Q: What does ML-r2SCAN give for BaAg4Sc6 (space group P-6m2)?
A: The shear modulus G is 20.6 GPa.

Q: What does ML-r²SCAN with hybrid band edges give for a-La0.8Si0.2O1.6 on top of WS2 monolayer (remark: a learned potential made the glass; this method failed a lab check)?
A: The conduction band offset Ec(La0.8Si0.2O1.6) − Ec(WS2) is 3.45 eV.

Task: estimate the ML-r²SCAN with HSE06 band edges result for silicon on the arsenic site in ordered Ga0.25Al0.75As (space group P-43m) (remark: further charges may be stable).
Answer: acceptor level (0/-) above Ev 0.21 eV

Q: What does ML-PBEsol give for ScNi5B2(211) (space group Immm)?
A: The work function φ is 4.63 eV.